A fitted model's guesses for real and hypothetical materials

Q: What does ML-r2SCAN+rVV10 with HSE06 band edges give for monolayer SnSe2 on Pt(100) (remark: this method failed a lab check)?
A: The Schottky barrier to the conduction band is 0.16 eV.